Calculated results with some random noise added

crystal	symmetry	system	functional	remark	result
tetragonal SrTiO3	-	gold interstitial migration, 1+ charge state	approximate DFT-HSE06	-	3D migration energy barrier E_m 1.81 eV
diamond-cubic Si	-	migration of the O_Si–V_Si pair, neutral charge state, unpaired electrons: 2	approximate DFT-HSE06	If the spin changes on the way, to 0 unpaired electrons, the barrier in r2SCAN could be as low as 1.97 eV; If the spin changes on the way, to 0 unpaired electrons, the barrier in HSE06 could be as low as 2.16 eV; In r2SCAN, in the smaller cell, this record's own spin lies at only 1.89 eV at the highest saddle of the path with 0 unpaired electrons	3D migration energy barrier E_m 2.85 eV
beta-Si3N4	P63/m, No. 176	silicon-on-nitrogen antisite complexed with a silicon-on-nitrogen antisite (Si_N–Si_N)	approximate DFT-HSE06	-	(2−/0) level relative to the valence band maximum 4.81 eV
wurtzite GaN	P63mc, No. 186	scandium incorporated on the gallium sublattice complexed with phosphorus incorporated on the nitrogen sublattice (Sc_Ga–P_N)	approximate DFT-HSE06	P_N–Sc_Ga(+6) can rearrange into a lower defect; P_N–Sc_Ga(+6) may not be converged	association energy (P_N^{+} + Sc_Ga^{0} + 5 h⁺ ⇌ (P_N–Sc_Ga)^{6+}, > 0 is attractive) 0.47 eV
HfSiO4	I41/amd	Ti on Hf's site next to a vacancy of Si	approximate DFT-HSE06	Ti_Hf–v_Si(-4) may not be converged; the host may rearrange around Ti_Hf–v_Si(-5); Ti_Hf–v_Si(-5) may not be converged; Ti_Hf–v_Si can rearrange into a lower defect	(5−/4−) level relative to the valence band maximum 5.94 eV
zinc-blende GaAs	-	tellurium incorporated on the arsenic sublattice complexed with silicon incorporated on the arsenic sublattice (Te_As–Si_As)	approximate DFT-HSE06	-	association energy (n-type limit, E_F = E_c, > 0 is attractive) -0.03 eV
m-ZrO2	-	germanium incorporated on the zirconium sublattice complexed with chlorine incorporated on the oxygen sublattice (Ge_Zr–Cl_O)	approximate DFT-HSE06	Cl_O–Ge_Zr(+5) may not be converged; the host may rearrange around Cl_O–Ge_Zr(+5)	(+/5+) level relative to the valence band maximum 0.43 eV
zinc-blende ZnS	-	titanium interstitial migration, 1+ charge state, unpaired electrons: 3	approximate DFT-r2SCAN	If the spin changes on the way, to 1 unpaired electrons, the barrier in r2SCAN could be as low as 1.22 eV; If the spin changes on the way, to 1 unpaired electrons, the barrier in HSE06 could be as low as 1.34 eV	3D migration energy barrier E_m 0.98 eV
c-BN	-	hydrogen interstitial complexed with silicon incorporated on the boron sublattice (H_i–Si_B)	approximate DFT-HSE06	-	(0/2+) level relative to the valence band maximum 2.2 eV
monoclinic HfZrO4	Pc, No. 7	strontium incorporated on the hafnium sublattice (Sr_Hf), alloy with ordered site occupancy	approximate DFT-HSE06	the host may rearrange around Sr_Hf(+1)	(0/+) level relative to the valence band maximum 1.11 eV
bixbyite Sc2O3	-	nitrogen incorporated on the oxygen sublattice complexed with aluminum incorporated on the scandium sublattice (N_O–Al_Sc)	approximate DFT-HSE06	the host may rearrange around Al_Sc–N_O(+3)	(2+/3+) level relative to the valence band maximum 1.25 eV
ZrSiO4	I41/amd	P on Si's site next to a vacancy of O	approximate DFT-HSE06	-	(0/+) level relative to the valence band maximum 5.4 eV
monoclinic Ga2O3	-	silicon incorporated on the gallium sublattice complexed with chlorine incorporated on the oxygen sublattice (Si_Ga–Cl_O)	approximate DFT-HSE06	-	association energy (n-type limit, E_F = E_c, > 0 is attractive) -0.87 eV
alpha-Al2O3	-	yttrium incorporated on the aluminum sublattice complexed with titanium incorporated on the aluminum sublattice (Y_Al–Ti_Al)	approximate DFT-HSE06	-	(2−/−) level relative to the valence band maximum 7.58 eV
zinc-blende SiC	-	carbon monovacancy complexed with aluminum incorporated on the silicon sublattice (V_C–Al_Si)	approximate DFT-HSE06	-	association energy (Al_Si^{-} + V_C^{+} ⇌ (Al_Si–V_C)^{0}, > 0 is attractive) 1.13 eV
wurtzite AlN	P63mc, No. 186	magnesium incorporated on the aluminum sublattice complexed with beryllium incorporated on the aluminum sublattice (Mg_Al–Be_Al)	approximate DFT-HSE06	-	association energy (n-type limit, E_F = E_c, > 0 is attractive) -0.37 eV